melt-quenched amorphous In0.44Ge0.42Sn0.14O1.78 was studied in ML-r2SCAN+rVV10 (remark: a learned potential made the glass), where its mass density (ρ) equals 5.84 g/cm3.
Within ML-r2SCAN+rVV10, B8H18Li4O5 in #5 is found to have an estimated band-gap energy of 6.18 eV.
La6CdSb2Se3 in #12 was studied in ML-r2SCAN+rVV10, where its estimated band-gap energy equals 0.00 eV.
CuPd(110) on ZnAl2O4(001) (spinel structure) was studied in ML-r2SCAN+rVV10 (remark: this method failed a lab check), where its reversible work per unit area to separate the interface into two free surfaces equals 1.09 J/m2.
Within ML-r2SCAN, BaCaMgP2 in #156 is found to have an E_form of -1.23 eV per atom.
Nb5B6(010) on top of Ba2PdF6(100) was studied in ML-r2SCAN+rVV10 (remark: this method failed a lab check), where its work per unit area to separate the interface into two free surfaces equals 2.17 J/m2.
Zn0.8125Mg0.1875Te/InP on GaP(001) was studied in ML-HSE06 with spin–orbit coupling (remark: this method failed a lab check), where its valence band lineup (Zn0.8125Mg0.1875Te measured from InP) equals 0.60 eV.
Y5AsS4 in #71 was studied in ML-HSE06, where its estimated band-gap energy equals 0.00 eV.
MgScHfN3(010) surface in #44 was studied in ML-r2SCAN, where its ionisation energy equals 3.97 eV.
the Mg(10-10)/ML SnS junction was studied in ML-r2SCAN+rVV10 with HSE06 band edges (remark: this method failed a lab check), where its electron injection barrier equals 0.55 eV.
Within ML-r2SCAN+rVV10, the interface between Ir(001) and MoC(10−11) (remark: this method failed a lab check) is found to have a reversible work per unit area to separate the interface into two free surfaces of 5.18 J/m2.
Within ML-r2SCAN+rVV10, amorphous Ti74Sn20Al6 oxide (remark: a learned potential made the glass) is found to have a Young's modulus (Y) of 126 GPa.